compound, symmetry, system, functional, E_vac − E_VBM [eV]
tetragonal Ca2GdNbO6 (100), No. 87, from the bulk band edges, ML-hybrid DFT (HSE06), 6.99
monoclinic Ba2CaSi2O7 (110), No. 15, from the bulk band edges, ML-hybrid DFT (HSE06), 6.97
rhombohedral La2NiTiO6 (11-20), No. 148, from the bulk band edges, ML-hybrid DFT (HSE06), 6.66
monoclinic Ca2O(SeO4), No. 12, "(001) surface plane, from the bulk band edges", ML-DFT (r2SCAN), 6.55
orthorhombic ordered Cd0.2Zn0.8Te0.8S0.2 (100), No. 44, from the bulk band edges, ML-r²SCAN+rVV10, 5.43
CuSn4(PO4)6, R-3, "(0001) surface, from the bulk band edges", ML-r²SCAN+U, 8.44
orthorhombic Bi2GeO5 (001), No. 62, from the bulk band edges, ML-DFT (r2SCAN), 5.20
tetragonal Ba3ZrO5 (101), No. 140, from the bulk band edges, ML-hybrid DFT (HSE06), 4.88
monoclinic Pb3WO6 (001), No. 14, from the bulk band edges, ML-DFT (r2SCAN), 5.66
rhombohedral Ba2TaCr2BiO9 (11-20), No. 148, from the bulk band edges, ML-hybrid DFT (HSE06), 6.03
orthorhombic NaBaAsO4 (211), No. 58, from the bulk band edges, ML-hybrid DFT (HSE06), 7.57
monoclinic LaYSiO5 (011), No. 14, from the bulk band edges, ML-hybrid DFT (HSE06), 6.58